ML-r2SCAN gives Co2 Ga1 (I4/mmm) a ρλ along the most favorable axis of 7.3 ×10⁻¹⁶ Ω m².
ML-r2SCAN+U predicts that Ni1 O13 Se6 (R-3) has a conduction-band density-of-states effective mass of 9.1 mₑ.
ML-r2SCAN predicts that Al2 As1 Cd1 In1 Se3 Te1 (P1) has a theoretical density of 4.75 g/cm3.
ML-r2SCAN+rVV10 gives Cl3 Cr1 (R-3) a vibrational free energy F_vib at T = 50 K of 40.2 meV atom⁻¹.
ML-r2SCAN predicts that BPdSe3 (Pnma) has a density of states at the Fermi energy of 0.289 per eV per atom.
ML-r2SCAN with spin–orbit coupling gives Mg5 Mo2 S7 (P-1) a r2SCAN+SOC band gap of 1.44 eV.
ML-r2SCAN gives Ga1 Mn7 (I4/mmm) a lightness (L*) of 73.9.
ML-r2SCAN+rVV10 and r2SCAN gives Ba2 S6 Sr3 Zn1 (C2/m) a frequency of the most intense IR-active phonon of 160 cm⁻¹.